CaPtSiO5 (P-1) | ML-r²SCAN | mh* 2.17 mₑ
CsGeAsCl6 (P312) | ML-r2SCAN+rVV10 | mh* 19.7 mₑ